Estimated by a model fitted to DFT

Q: What does ML-estimated HSE06 give for a single As atom replacing O paired with the P-on-O substitution at nearest-neighbour distance in InGaZnO4 [P2/m] (an ordered alloy)?
A: The binding energy for all-neutral constituents is 1.55 eV.

Task: estimate the ML-estimated HSE06 result for N(i) in charge state -1 in InP (zinc-blende).
Answer: migration energy 1.64 eV

Q: What does ML-HSE06 give for interstitial vanadium adjacent to N replacing Ge in zinc-blende Si0.5Ge0.5 (an ordered alloy)?
A: The E_b for Fermi level in the middle of the gap (positive means attraction) is 1.57 eV.

Q: What does ML-predicted HSE06 give for the nearest-neighbour pair of an extra K atom between lattice sites and the Cl-on-C substitution in 4H-SiC [P63mc] (remark: shallow levels aren't counted)?
A: The transition level for +2/+1 relative to the VBM is 2.03 eV.

Q: What does ML-HSE06 give for Mg on Hf's site next to interstitial Fe in m-HfO2?
A: The association energy for Mg_Hf(-1) + Fe_i(+3) → Mg_Hf–Fe_i(+2) is 2.79 eV.

Q: What does ML-predicted HSE06 give for a complex of Cl replacing a S atom and F on the S site in molybdenite (MoS2) [P63/mmc]?
A: The neutral-state association energy is 0.49 eV.

Task: estimate the ML-predicted r2SCAN result for the Ta_Ga–V_Ga complex with charge -1 in GaAs [F-43m] (zinc-blende).
Answer: migration barrier 2.02 eV

Q: What does surrogate HSE06 give for a complex of a single C atom replacing Hf and substitutional La on the Hf site at nearest-neighbour separation in HfZrO4 [Pc] (an ordered alloy) (remark: shallow levels aren't counted)?
A: The energy of the +1/0 transition above the valence band top is 0.9 eV.

Q: What does surrogate HSE06 give for a nearest-neighbor pair of Sr in place of one Ga atom and C substituting for N in wurtzite GaN (remark: shallow levels aren't counted)?
A: The thermodynamic +2/0 level above the valence band is 0.83 eV.

Q: What does ML-estimated HSE06 give for the nearest-neighbour configuration of Li substituting for Zn and one Re atom in place of a host Zn atom in wurtzite ZnO?
A: The binding energy at E_F = mid-gap is 1.38 eV.

Task: estimate the surrogate HSE06 result for the Ca_Al-Zn_Al complex in α-Al2O3 [R-3c] (remark: shallow levels aren't counted).
Answer: transition level below conduction band (+2/+1) 7.84 eV

Q: What does ML-HSE06 give for the nearest-neighbour pair of one Hf atom in place of a host Al atom and the In-on-Al substitution in wurtzite AlN [P63mc]?
A: The neutral binding energy is 0.14 eV.

Task: estimate the estimated HSE06 result for the 1NN complex of Ti at a site normally held by Si with substitutional Fe on the Hf site in hafnon (HfSiO4).
Answer: association energy for Fe_Hf(+1) + Ti_Si(0) → Fe_Hf–Ti_Si(+1) 0.28 eV

Task: estimate the ML-predicted HSE06 result for the 1NN complex of substitutional Ge on the Si site with Ga substituting for Si in β-Si3N4 [P63/m] (remark: shallow levels aren't counted).
Answer: transition level above valence band (-1/-3) 5.14 eV

Q: What does ML-HSE06 give for the 1NN complex of Lu substituting for B with Ni at an interstitial site in bulk hexagonal BN?
A: The binding energy with pair and constituents neutral is 1.12 eV.

Q: What does ML-estimated HSE06 give for interstitial Fe atoms in charge state +1 in GeO2 [P42/mnm] (rutile)?
A: The migration barrier is 0.42 eV.